Surrogate-model predictions

{"formula": "YGe₃(010)/SRO(010) stack", "xc": "ML-predicted r2SCAN+rVV10", "work of separation [J/m²]": 5.35}